Estimated by a model fitted to DFT

When a Fm-3m InTe(100)/Pmmn Cu3Ge(100) stack is calculated with ML-r2SCAN+rVV10, the work of separation is 1.05 J/m².
When a P6_422 TaSi2(0001)/I222 Ag2BaSnS4(010) stack is calculated with ML-r2SCAN+rVV10 (remark: this method failed a lab check: work of separation), the work of separation is 1.38 J/m².